Machine-learning estimates, not calculations

With ML-r2SCAN+rVV10, we obtain for CuPd(110) on YVO4(110) (zircon structure) (remark: this method failed a lab check: a work of adhesion's change between two substrates) a work of interfacial separation per unit area of 0.83 J/m².